Estimates from a network trained on simulations for materials that may not exist (not first-principles results):

With ML-PBEsol, we obtain for Ga$_2$Tl$_2$PtPd$_3$CaBa (space group Pm, no. 6) a ΔH$_f$ of -0.6 eV/atom.